Machine-learning estimates, not calculations

estimated HSE06 hybrid DFT predicts that a Mo–C defect pair (Mo_Hf–Cᵢ) in baddeleyite-type HfO₂ (remark: shallow levels aren't counted) has a transition level ε(+2/+1) measured down from the CBM of 2.95 eV.

estimated HSE06 hybrid DFT predicts that Hf on Ga's site next to interstitial Na in wurtzite GaN in P63mc has an E_b (Hf_Ga⁺¹ + Naᵢ⁺¹ ⇌ (Hf_Ga–Naᵢ)⁺², > 0 is attractive) of -0.38 eV.